# Surrogate-model predictions for possibly hypothetical materials (not first-principles results)

[ML-r2SCAN] rhombohedral Ca2 Li6 O6 Pb1 (R-3, No. 148): estimated electronic band gap = 3.70 eV
[ML-HSE06] monoclinic Ba1 Mo1 O4 (P21/c, No. 14), vacancy on the O sublattice (V_O) (remark: further charges may be stable): (0/-1) thermodynamic transition level above the valence band edge = 5.36 eV
[ML-HSE06] amorphous Al52La48 oxide (remark: a learned potential made the glass): estimated bandgap energy with band tails included = 5.14 eV
[ML-r2SCAN+rVV10] monoclinic Ag2 Al1 Br5 (C2/c, No. 15): incompressibility = 19.7 GPa
[ML-r2SCAN] monoclinic Ca1 Ga24 N24 O24 Zn23 (Cm, No. 8): estimated electronic band gap = 1.27 eV
[ML-r2SCAN+rVV10] monoclinic Cs1 S4 Ta1 (Cm, No. 8): average electron effective mass = 1.42 m₀
[an ML model of a dielectric-dependent hybrid with spin–orbit coupling] BiGaO3/CaZrO3 heterostructure, strained to PbHfO3 (001) (remark: this method failed a lab check): conduction-band edge of CaZrO3 above that of BiGaO3 = 1.96 eV
[ML-r2SCAN] Sr2MgWO6 (P21/c): elastic shear modulus = 80 GPa
[ML-r2SCAN+rVV10] tetragonal Na9 Nb7 P1 Se19 Te3 (I4mm, No. 107): formation energy from the elements = -1.03 eV atom⁻¹
[ML-HSE06] hexagonal B10 N4 O9 (P-62m, No. 189), Si atom occupying a B lattice site (Si_B) (remark: further charges may be stable): (+1/0) thermodynamic transition level above the valence band edge = 3.34 eV
[ML-r2SCAN] Mg3MoO6 (P21/c), at 300 K: isotope-pure lattice thermal conductivity (LTC) = 2.86 W/m-K
[ML-r2SCAN+rVV10 with HSE06 band edges] graphite/BiOCl monolayer junction (remark: this method failed a lab check): Schottky barrier Φn = -0.01 eV
[ML-r2SCAN] As-doped Ti at 400 K: grain boundary segregation free energy = -0.48 eV
[ML-HSE06 with spin–orbit coupling] CdxMg1−xTe (x = 0.75)/CdxMg1−xTe (x = 0.875) heterostructure, strained to MgTe (001) (remark: this method failed a lab check): valence-band edge of Cd0.75Mg0.25Te above that of Cd0.875Mg0.125Te = -0.09 eV
[ML-HSE06] triclinic Ga1 Ru1 S5 Zn3 (P1, No. 1), vacancy on the Ru sublattice (V_Ru) (remark: further charges may be stable): (0/-1) thermodynamic transition level above the valence band edge = 0.70 eV
[ML-r2SCAN+rVV10] triclinic N7 Ru2 Sr5 (P-1, No. 2): elastic shear modulus = 37.5 GPa
[ML-r2SCAN] Ti3Zn2Al3 (Immm): incompressibility = 114 GPa
[ML-r2SCAN+U] trigonal Fe1 O3 Sr2(10-12) surface (P-3m1, No. 164): VBM depth below vacuum = 2.72 eV
[ML-r2SCAN] Cu2Sn3O8 (C2/m) (remark: without LO-TO splitting): highest-frequency Γ mode without LO–TO splitting = 666 1/cm
[ML-r2SCAN+rVV10 with HSE06 band edges] Ti(0001)/PbI2 monolayer junction (remark: this method failed a lab check): Schottky barrier Φn = 1.24 eV
[ML-r2SCAN+rVV10] film of BaNb7O9(001) on Ta3Al2C(100), lattice match 4 (remark: this method failed a lab check): W_sep = 2.44 J m⁻²
[ML-r2SCAN] cubic Be1 Ru6 Sn2 (Fm-3m, No. 225): formation energy from the elements = 0.09 eV atom⁻¹
[ML-DD-RSH-CAM with spin-orbit coupling] triclinic Ga1 In1 Se3 Te1 Zn1 (P1, No. 1): estimated electronic band gap = 2.22 eV
[ML-r2SCAN+U+rVV10] monoclinic Mn2 Na2 O3 (P2/m, No. 10): incompressibility = 84 GPa
[ML-r2SCAN+rVV10 with HSE06 band edges] Si2N2O(110)/Bi2MgO6(110) junction: valence-band edge of Si2N2O above that of Bi2MgO6 = 0.48 eV
[ML-r2SCAN+U] MgTi5O11 (R3m): average electron effective mass = 4.1 m₀
[ML-r2SCAN with HSE06 band edges] TiGe2/AlGaN2(10-10) metal-semiconductor junction (remark: this method failed a lab check): Schottky barrier Φn = 1.33 eV
[ML-r2SCAN+rVV10] amorphous Ga66As34 alloy (remark: a learned potential made the glass): Young's modulus of elasticity = 65 GPa
[ML-r2SCAN+rVV10 with HSE06 band edges] YB12(110) contact to BiTaO4(010) (remark: this method failed a lab check): Schottky barrier Φn = 1.29 eV
[ML-r2SCAN] Li2Sn(OH)6 (Cmm2): elastic shear modulus = 26.6 GPa
[ML-r2SCAN+rVV10] rhombohedral Hg4 Sr1 Te5(11-20) surface (R3m, No. 160): surface formation energy = 0.29 J m⁻²
[ML-r2SCAN] tetragonal Hf1 N4 Ti2(312) surface (I-42d, No. 122): surface formation energy = 1.78 J m⁻²